Estimates from a network trained on simulations for known or invented materials (not first-principles results):

When AuSbO$_{3}$ (Pnma) is calculated with ML-r2SCAN meta-GGA, the distance to the next valence band is 0.01 eV. We ran ML-r2SCAN meta-GGA on Ca$_{2}$MoO$_{5}$ (C2) and found that its distance to the next valence band is 0.48 eV.